Surrogate-model predictions

tetragonal Pd$_{4}$S(110)/hexagonal V$_{2}$AlC(0001) was studied in ML-r2SCAN+rVV10, where its W$_{sep}$ equals 4.94 J m⁻².
I4/mcm Pt3Ge(101) on Fm-3m Au(100) was studied in ML-r2SCAN+rVV10, where its W$_{sep}$ equals 2.76 J m⁻².
Within ML-r2SCAN+rVV10, NiAl(110) on NaF(001) (rock salt type) (remark: this method failed a lab check: a work of adhesion's change between two substrates) is found to have a W$_{sep}$ of 0.45 J m⁻².
Within ML-r2SCAN+rVV10, Nowotny–Juza LiZnP(110)/orthorhombic V$_{2}$MoO$_{8}$(010) is found to have a W$_{sep}$ of 1.52 J m⁻².